Estimated by a model fitted to DFT

LaZn5(10-10)/LuS(100) interface by ML-r2SCAN+rVV10 => ideal work of separation (W_sep) 1.39 J m⁻²
rhombohedral BaTiO3(11-20)/CdO(100) interface by ML-r2SCAN+rVV10 => ideal work of separation (W_sep) 0.91 J m⁻²
RbN3(001)/tetragonal GeO2(100) interface by ML-r2SCAN+rVV10 => ideal work of separation (W_sep) 0.68 J m⁻²
FeNi(001)/Sr4As2O(001) interface by ML-r2SCAN+rVV10 (remark: this method failed a lab check: work of separation) => ideal work of separation (W_sep) 1.18 J m⁻²
Y5Si3(10-10)/Pt2Ge3(100) interface by ML-r2SCAN+rVV10 => ideal work of separation (W_sep) 3.44 J m⁻²
Im-3m Na(110) on Immm Li2PdO2(001) by ML-r2SCAN+rVV10 (remark: this method failed a lab check: work of separation) => ideal work of separation (W_sep) 0.78 J m⁻²
HfRu(110)/RbCl(110) interface by ML-r2SCAN+rVV10 (remark: this method failed a lab check: work of separation) => ideal work of separation (W_sep) 0.55 J m⁻²
Fm-3m Pd(100) on I-42d AgInSe2(101) by ML-r2SCAN+rVV10 (remark: this method failed a lab check: work of separation) => ideal work of separation (W_sep) 2.15 J m⁻²
AuSn(10-10)/ZrC(100) interface by ML-r2SCAN+rVV10 => ideal work of separation (W_sep) 1.68 J m⁻²
Pm-3m ZrRu(110) on Pm-3m Sr3BiN(110) by ML-r2SCAN+rVV10 (remark: this method failed a lab check: work of separation) => ideal work of separation (W_sep) 1.07 J m⁻²
Cmcm Fe3Al2Si4(001) on I4/m Nb4N5(100) by ML-r2SCAN+rVV10 => ideal work of separation (W_sep) 2.66 J m⁻²
SrHg(100)/ThRh3(100) interface by ML-r2SCAN+rVV10 => ideal work of separation (W_sep) 3.37 J m⁻²
As2Te3(100)/AlF3(0001) interface by ML-r2SCAN+rVV10 => ideal work of separation (W_sep) 0.22 J m⁻²
Pt2Si(100)/ThCl4(001) interface by ML-r2SCAN+rVV10 (remark: this method failed a lab check: work of separation) => ideal work of separation (W_sep) 0.51 J m⁻²
Hf2Ge(211)/WS2(0001) interface by ML-r2SCAN+rVV10 (remark: this method failed a lab check: work of separation) => ideal work of separation (W_sep) 0.82 J m⁻²
TiAl(101) on Sr-ended SrHfO3(101) (orthorhombic perovskite structure) by ML-r2SCAN+rVV10 (remark: this method failed a lab check: a work of adhesion's change between two substrates) => separation work 1.1 J m⁻²